Estimates for ideal, clean interfaces

Formula; Theory; Remark; Work of separation [J/m²]
ε-Cu₁₅Si₄(110)/tetragonal MnAl(201) junction; ML-estimated r2SCAN+rVV10; -; 3.34
Be(0001) on LaScO3(010) (orthorhombic perovskite structure); ML-estimated r2SCAN+rVV10; this method failed a lab check: a work of adhesion's change between two substrates; 0.94
Fm-3m NdSe(100) on I4/mmm Ba2ZrO4(001); ML-estimated r2SCAN+rVV10; this method failed a lab check: work of separation; 1.26
Fm-3m Pt(111) on F-43m BP(100); ML-estimated r2SCAN+rVV10; this method failed a lab check: work of separation; 4.38
cubic PtSn₂(110)/L12 VRh₃(110) junction; ML-estimated r2SCAN+rVV10; -; 3.42
cubic LaPd₃(100)/orthorhombic Y₃Ge₅(001) junction; ML-estimated r2SCAN+rVV10; -; 3.77
Fm-3m SnTe(100) on Fm-3m CaF2(111); ML-estimated r2SCAN+rVV10; -; 0.25
trigonal Ti₂O(0001)/hexagonal Li₃P(101̄0) junction; ML-estimated r2SCAN+rVV10; this method failed a lab check: work of separation; 1.71
Pnnm Zr2Se(100) on P4/mmm FePt(100); ML-estimated r2SCAN+rVV10; -; 3.39
Pnma BaCl2(001) on R-3m TlErS2(0001); ML-estimated r2SCAN+rVV10; -; 0.21
rhombohedral Sb₂Te₃(0001)/cubic PbF₂(111) junction; ML-estimated r2SCAN+rVV10; -; 0.35
pyrite-type PtAs₂(110)/tetragonal InGaAs₂(100) [zincblende (110)] junction; ML-estimated r2SCAN+rVV10; -; 1.5
orthorhombic Ca₂Si(001)/rhombohedral CaMgC₂O₆(101̄4) junction; ML-estimated r2SCAN+rVV10; -; 0.89
cubic ErSb(100)/monoclinic HfTe₃(001) junction; ML-estimated r2SCAN+rVV10; -; 0.53
cubic BAs(110)/anti-Ruddlesden-Popper Na₄OI₂(001) junction; ML-estimated r2SCAN+rVV10; -; 0.27
orthorhombic Pd₃S(001)/monoclinic Ta₂O₅(100) junction; ML-estimated r2SCAN+rVV10; this method failed a lab check: work of separation; 1.01
face-centered cubic Ac(111)/1T-PtTe₂(0001) junction; ML-estimated r2SCAN+rVV10; -; 1.98
CaF2-type NiSi₂(110)/double perovskite Ca₃WO₆(001) junction; ML-estimated r2SCAN+rVV10; this method failed a lab check: work of separation; 1.31
tetragonal Ti₅Si₄(100)/hexagonal Mg(0001) junction; ML-estimated r2SCAN+rVV10; -; 1.88
Cu3Au(111) on ZnO(11−20) (wurtzite structure); ML-estimated r2SCAN+rVV10; this method failed a lab check: a work of adhesion's change between two substrates; 1.33
Pm-3m LaAlO3(100) on Pca21 CoAsS(010); ML-estimated r2SCAN+rVV10; -; 1.2
hexagonal Pd₂Ge(112̄1)/CsCl-type VTc(111) junction; ML-estimated r2SCAN+rVV10; -; 3.83
rhombohedral Ni₃Se₂(101̄1)/cuprite Cu₂O(110) junction; ML-estimated r2SCAN+rVV10; this method failed a lab check: work of separation; 1.37
body-centered cubic V(110)/hexagonal InGaO₃(101̄2) junction; ML-estimated r2SCAN+rVV10; this method failed a lab check: work of separation; 4.35